Estimates, from a fitted model

# ML-estimated atomic volume Ω [Å³]; ML-estimated melting point T_m [K]
Co2InV: 13.48 1572
Pb3Mn3SI3F7: 21.5 1002
Pd8BIr4: 13.88 1629
Cu2Cr2Sr3Ba2O12: 14.07 1637
Cr0.6Co0.4Fe4B2O10: 9.69 1565
Cs5Si6AgSe27 [No. 159]: 31.0 812
Bi2Sc: 26.7 1142
BeNaCs2Br5F4: 26.9 596
Co2TbAs2: 15.80 1659
F4C4S: 13.52 392
AsBrC3H10O3: 10.78 412
LaSe2Tl [No. 166]: 31.4 1472
Ba3AlS4I: 29.5 1645
F6HgNaSc: 12.93 910
CuGaIn4: 22.2 476
Pb2HgBr2O2: 23.6 796
H8Ni6NO2F: 7.68 873
Pb7Y8Cl7: 27.2 1241
WZrN: 13.35 2786
Sn6Ba2S11: 24.8 1158
BaPtB2O6: 12.53 1511
OH6S: 10.53 231
TbSi1.3Al0.7Pd2: 17.19 1686
Ca6B3P6Br3N16: 13.90 1632
Ag4SiTe4 [No. 62]: 27.3 844
SrSn3Mg: 29.2 908
Na9H8C10N5O8: 12.21 647
WGdHO5 [No. 14]: 11.93 1363
Sr0.9Ba0.1Cl2: 28.5 1092
H11AuC6Se3Br2: 13.75 421
V5Ge2Ga [No. 140]: 14.11 1793
MgZnTeCl2O3: 18.33 993